Estimates only: a machine-learned model predicted what each named method would give, and no value below is a calculation or measurement. Some random noise has been added.

What does ML-estimated HSE give for the total neutral-cluster binding energy of a complex of one vacancy and one Mg and two B on adjoining lattice sites in diamond-cubic Ge (Fd-3m)? 1.6 eV.
For the complex binding energy (neutral defects, isolated defects minus complex) for the vacancy–Re complex (V_Ge–Re_Si) in zincblende Si₀.₅Ge₀.₅ (atomically ordered alloy), the ML-estimated HSE value is 2.3 eV.
Evaluating the interstitial binding energy (relative to the existing neutral cluster and a distant neutral interstitial, positive if bound) for diamond-cubic germanium containing an extra Mn atom between lattice sites attached to the vacancy-centred Te2V cluster with ML-estimated HSE gives 2.37 eV.
With exchange and correlation described by ML-estimated HSE, the pairing energy (neutral pair from neutral constituents, energy released on pairing) for the complex formed by a lithium substitutional and the lithium interstitial in α-germanium is 0.8 eV.
This section concerns interstitial molybdenum next to interstitial iron in Si, whose binding energy (positive if they attract) (between neutral defects) in ML-estimated HSE is about 1.0 eV.
For reference, the ML-estimated HSE binding energy E$_b$ for neutral defects (positive = bound) for the Re$_\text{Si}$–C$_\text{Si}$ center in diamond cubic elemental silicon is 0.9 eV.
The ML-estimated HSE value of the binding energy (positive if they attract) (between neutral defects) for the Cd-Sc pair (Cd(Si)–Sc(Si)) in diamond cubic Si (Fd-3m) is 1.41 eV.
Within ML-estimated HSE, the E_b (neutral pair from neutral constituents, > 0 is attractive) for a pair made of a Ti interstitial and P on a lattice site in diamond cubic Si (Fd-3m, cubic) comes to 0.6 eV.
We consider the O$_\text{Si}$–W$_\text{i}$ center in zinc-blende Si$_{0.5}$Ge$_{0.5}$ (an ordered alloy), for which the ML-estimated HSE binding energy (positive if they attract) (between neutral defects) is about 2.1 eV.
For the binding energy (positive if they attract) (between neutral defects) of a Zr–Sb defect pair (Zr$_\text{Ge}$–Sb$_\text{Ge}$) in diamond-cubic germanium (Fd$\bar{3}$m, cubic), ML-estimated HSE yields 1.4 eV.
The ML-estimated HSE binding energy (positive if they attract) (between neutral defects) for a defect pair of substitutional Sr and substitutional Hf in Si is about 2.3 eV.
The ML-estimated HSE functional places the neutral-interstitial binding energy for one Mo atom in an interstitial position trapped by the dopant-decorated vacancy Te4V in diamond cubic Si (Fd-3m) at 0.1 eV.
The complex binding energy (neutral defects, energy released on pairing) that ML-estimated HSE assigns to Mo_Si–Ba_Si in diamond cubic Si (Fd-3m, cubic) is about 2.2 eV.
Checked the ML-estimated HSE stepwise interstitial binding energy for a single Al interstitial bound to the vacancy-centred B3V cluster in diamond-cubic Ge (Fd-3m, cubic) (remark: all defects neutral) and got 5.7 eV.
